Surrogate-model predictions for real and hypothetical materials

At the ML-DFT-r2SCAN level, orthorhombic iron(III) sulfide(110) (Pbcn) shows a surface formation energy of 0.51 J/m2.

At the ML-DFT-r2SCAN level, tetragonal Sr<sub>3</sub>YGe<sub>8</sub>Au<sub>8</sub> (P4/mbm) shows a bulk elastic modulus of 86 GPa.